{"formula": "Al(111)–Al-terminated Nb₂AlC(0001) interface", "xc": "ML-r2SCAN+rVV10", "remark": "this method failed a lab check", "work of interfacial separation per unit area [J m-2]": 2.48}
{"formula": "NaTiW₂₀Se₄₀ (101̄1) surface", "sg": "P3̄1m, No. 162", "xc": "ML-r2SCAN", "surface energy per unit area [J m-2]": 0.64}
{"formula": "AgVS₃", "sg": "Cmcm, No. 63", "xc": "ML-r2SCAN", "remark": "without LO-TO splitting", "maximum zone-center phonon frequency (no LO-TO splitting) [cm-1]": 447}
{"formula": "Hf₂Ti₂V₂O₁₃", "sg": "Cmm2, No. 35", "xc": "ML-r2SCAN", "electronic dielectric constant": 6.06}
{"formula": "Pt₂Ca (111) surface", "sg": "I4/mcm, No. 140", "xc": "ML-PBEsol", "surface energy per unit area [J m-2]": 1.47}
{"formula": "Na₂Ga₂O(PO₄)₂", "sg": "P1̄, No. 2", "xc": "ML-HSE06", "estimated E_gap [eV]": 6.01}
{"formula": "R-3m As(0001) on P21/m HfSe3(001)", "xc": "ML-r2SCAN+rVV10 with HSE06 band edges", "remark": "this method failed a lab check", "n-type SBH [eV]": 0.12}
{"formula": "Pt₃Sn(111) contact to monolayer PtSe₂", "xc": "ML-r2SCAN+rVV10", "unrelaxed work of separation W_sep [J m-2]": 1.20}
{"formula": "KHfMnF₇", "sg": "Pmna, No. 53", "xc": "ML-r2SCAN", "hole effective mass mh* [m₀]": 42}
{"formula": "amorphous Si82Y12Ti6 oxide", "xc": "ML-HSE06", "remark": "a learned potential made the glass", "estimated gap with tail states [eV]": 5.10}
{"formula": "amorphous Si₀.₇₇Y₀.₁₆Mg₀.₀₇O₁.₈₅", "xc": "ML-r2SCAN", "remark": "a learned potential made the glass", "estimated gap with tail states [eV]": 4.73}
{"formula": "Ag4TeS4", "sg": "I4/m", "case": "(121) surface", "xc": "ML-r2SCAN", "WF [eV]": 5.29}
{"formula": "AlGaAs₂(110)/ZrC interface", "xc": "ML-r2SCAN", "energy per unit interface area [J m-2]": 0.52}
{"formula": "K₂PuB₂O₇", "sg": "P2/c, No. 13", "xc": "ML-r2SCAN", "hole effective mass mh* [m₀]": 9.2}
{"formula": "Ca₃SiO₅ (tricalcium silicate)", "sg": "Pmn2₁, No. 31", "xc": "ML-HSE06, on the structure from r2SCAN", "optical dielectric constant ε∞ calculated with HSE06": 2.92}
{"formula": "amorphous As₂₃Ge₁₂Si₁₃Te₅₂", "xc": "ML-r2SCAN with HSE06's shift", "remark": "a learned potential made the glass; this method failed a lab check", "estimated Eg (Tauc) [eV]": 0.78}